Estimates, from a fitted model

# ML-estimated electron affinity [eV]; ML-estimated band gap [eV]; ML-estimated Debye temperature [K]
BaCu₂GeTe₄ = 4.12 0.85 193
BaRb₂GeSe₄ = 2.72 2.72 162
CsNiBrCl₂ = 3.36 3.07 164
tristrontium diarsenide (Sr₃As₂) = 2.12 1.17 228
phosphorus(V) chloride (PCl₅) = 3.97 3.66 160
rhodium selenide Rh₂Se₃ (space group P2₁/c) = 4.87 0.55 315
CaCu₂GeS₄ = 3.20 2.48 310